GaAs0.625Sb0.375/Al0.9375Ga0.0625As on GaAs(001) by ML-HSE06 with spin–orbit coupling (remark: this method failed a lab check) -> valence band offset of GaAs0.625Sb0.375 with respect to Al0.9375Ga0.0625As 1.12 eV
AlAs/In0.0625Al0.1875Ga0.75As0.5P0.5, (110) orientation, at the in-plane lattice constant of GaAs by ML-HSE06 with spin–orbit coupling (remark: this method failed a lab check) -> valence band offset of AlAs with respect to In0.0625Al0.1875Ga0.75As0.5P0.5 -0.28 eV
In0.0625Al0.0625Ga0.875N/MgZnO (Mg fraction 0.3125), (0001) orientation, at the in-plane lattice constant of ZnO by ML-HSE06 with spin–orbit coupling (remark: this method failed a lab check) -> valence band offset of In0.0625Al0.0625Ga0.875N with respect to Mg0.3125Zn0.6875O 0.24 eV
GaSb/ZnSSe (Se fraction 0.5), (110) orientation, at the in-plane lattice constant of Zn0.8125Cd0.1875S by ML-HSE06 with spin–orbit coupling (remark: this method failed a lab check) -> valence band offset of GaSb with respect to ZnS0.5Se0.5 2.42 eV